Ca0.6Si0.4O1.4/GaN interface
functional: ML-r²SCAN with hybrid band edges
remark: a learned potential made the glass; this method failed a lab check
electron tunneling barrier: 2.4 eV

Rb2CeMnO4 in #10
functional: ML-r²SCAN+U
shear modulus μ: 37 GPa

Li2OsO4 in #2, interstitial lithium (Li_i)
functional: ML-r²SCAN with HSE06 band edges
remark: further charges may be stable
(0/-1) defect level above the top of the valence band: 2.2 eV

ZnCu3Ge7Ir in Amm2, (120) surface
functional: ML-RPBE
E_ads(C) from RPBE: 3.4 eV